Machine-learned estimates follow: all values approximate what the named method would give, and none is a calculation or measurement. Some random noise has been added.

For N at an interstitial site where amorphous Ho2Si2O7 meets Si(001) (remark: an idealized interface; a learned potential made the glass), we find the surrogate r2SCAN interfacial dopant segregation energy to be -0.26 eV.
The bulk-to-interface segregation energy that surrogate r2SCAN assigns to B at an interstitial site at the interface of Co on Si(001) (remark: an idealized interface) is about -3.8 eV.
Applied to the Al_Si substitutional defect placed at the Nb3Sn-on-Si(001) interface (remark: an idealized interface), surrogate r2SCAN gives the dopant segregation energy as about -1.52 eV.
For reference, the surrogate r2SCAN dopant segregation energy for interstitial Zn placed at the Re-on-Si(110) interface (remark: an idealized interface) is about -2.1 eV.
The surrogate r2SCAN prediction for the best-site segregation energy of the Mo interstitial placed at the Sr5Ge3 (relaxed from COD 8101451)-on-SiGe(001) interface (remark: an idealized interface) is about -0.7 eV.
The surrogate r2SCAN functional places the dopant segregation energy (best interface site relative to the semiconductor interior, negative if the interface is preferred) for a single P atom replacing Si at the junction of amorphous In0.9P0.1O1.6 and Si(001) (remark: an idealized interface; a learned potential made the glass) at -0.7 eV.
Question: For the C-on-Ge substitution in the interfacial region of amorphous AlLaO3/Ge(001) (remark: an idealized interface; a learned potential made the glass), what is the interface segregation energy (lowest-energy interface site minus semiconductor bulk site) in surrogate r2SCAN? Answer: -0.82 eV.
As for a single Mo interstitial at the junction of Pt3In and Si(110) (remark: an idealized interface), the best-site segregation energy with surrogate r2SCAN comes out at -2.3 eV.
The surrogate r2SCAN bulk-to-interface transfer energy (dopant energy at the best interface site minus that in the semiconductor) for NiSi2 on SiGe(110) with the Fe_i defect at the interface (remark: an idealized interface) is about -1.79 eV.
The entry for the TiRu (relaxed from COD 1537946)/Si(001) heterointerface hosting the Cr_i defect (remark: an idealized interface) records the surrogate r2SCAN segregation energy (energy change on moving the dopant from inside the semiconductor to its most stable interface site) as about -2.09 eV.
